A fitted model's guesses for possibly hypothetical materials (not simulated directly)

Q: What does ML-r²SCAN give for SrGe(LaO3)2 [R-3]?
A: The mean electron effective mass is 2.36 electron masses.

Task: estimate the ML-r²SCAN+rVV10 result for C7H7ClCoN2O4 [C2/c].
Answer: mean electron effective mass 10.9 electron masses

Q: What does ML-r²SCAN+rVV10 give for Ga4Ge3Sb4HfO24 [Cmm2]?
A: The mean electron effective mass is 0.30 electron masses.

Q: What does ML-r²SCAN give for Li2Mo3Se4 [P-1]?
A: The mean electron effective mass is 1.42 electron masses.

Task: estimate the ML-r²SCAN+rVV10 result for K2PtS15 [P4/mmm].
Answer: mean electron effective mass 1.99 electron masses

Task: estimate the ML-r²SCAN+U result for SrCaCuF6 [C2/m].
Answer: mean electron effective mass 44 electron masses

Task: estimate the ML-r²SCAN+U+rVV10 result for Mn(N2H5)Br3·2H2O [P21/c].
Answer: mean electron effective mass 0.46 electron masses

Task: estimate the ML-r²SCAN result for Ba3Y2UO9 [P-3m1].
Answer: mean electron effective mass 33 electron masses